Surrogate-model predictions

| Compound | Method | Work of separation [J/m^2] |
|---|---|---|
| P-6m2 MoC(10-10) on Fddd TiSi2(010) | estimated r²SCAN+rVV10 | 3.81 |
| hexagonal Ti (101̄0) covered by tetragonal MoSi₂ (001) | estimated r²SCAN+rVV10 | 4.67 |